A machine-learned model estimated all of the following values to approximate the stated functional; they are not calculations or measurements. Some random noise has been added.

Entry for P on the Si sublattice paired with the Na-on-Si substitution at nearest-neighbour distance in α-quartz SiO2: estimated HSE06 neutral complex binding energy = 7.00 eV.
The short answer is that the estimated HSE06 binding energy (energy released when two neutral defects form a neutral pair) for a substitutional Ge atom directly beside substitutional Bi on the C site in diamond is -1.9 eV.
For the pair binding energy for a single Pd interstitial trapped at an empty Se lattice site in bulk 2H-WSe2 (remark: all defects neutral), the estimated HSE06 value is about 2.4 eV.
For the nearest-neighbour pair of the Br-on-C substitution and N at a site normally held by C in 3C-SiC (remark: all defects neutral), estimated HSE06 gives the pair binding energy as 1.2 eV.
For the defect binding energy (pair and separate parts all uncharged, positive means bound) for substitutional Se on the S site directly beside a single Mo adatom in monolayer WS2, the estimated HSE06 value is 1.1 eV.
The table lists the estimated HSE06 binding energy (separated minus paired, all defects neutral) for the first-neighbour pair formed by one Co atom in an interstitial position and interstitial Zn in SrTiO3 as 0.90 eV.
The predicted binding energy for the S_N substitutional defect immediately neighbouring the Zn_i defect in AlN (remark: all defects neutral), using estimated HSE06, is -0.1 eV.
